Estimated by a model fitted to DFT

cubic LaTe(100)/hexagonal NbN(101̄0) by surrogate r2SCAN+rVV10 -> interface separation energy 2 J/m²